Estimates for ideal, clean interfaces

cubic RuAl(110) deposited on hexagonal YB₂(101̄1)
functional: ML-predicted r²SCAN+rVV10
work of separation: 3.37 J/m²

P63/mmc VP(10-10) on P6/mmm NbAu2(10-10)
functional: ML-predicted r²SCAN+rVV10
work of separation: 4.04 J/m²

Fe(110) deposited on tugarinovite-structured MoO₂(1̄01)
functional: ML-predicted r²SCAN+rVV10
remark: this method has passed no lab check, and failed one on pairs that react
work of separation: 2.3 J/m²

cubic Sc₄C₃(110) deposited on cubic Ag₃PO₄(110)
functional: ML-predicted r²SCAN+rVV10
work of separation: 3.21 J/m²

rhombohedral BiI₃(0001) deposited on trigonal SrMg₂Bi₂(0001)
functional: ML-predicted r²SCAN+rVV10
work of separation: 0.25 J/m²

bcc W(110) deposited on rock-salt HoN(100)
functional: ML-predicted r²SCAN+rVV10
remark: this method failed a lab check: work of separation
work of separation: 2.59 J/m²

ilmenite-type CaSnO₃(011̄2) deposited on orthorhombic InS(101)
functional: ML-predicted r²SCAN+rVV10
work of separation: 1.01 J/m²

P63/mmc Ti(0001) on Pm-3n W(100)
functional: ML-predicted r²SCAN+rVV10
work of separation: 5.47 J/m²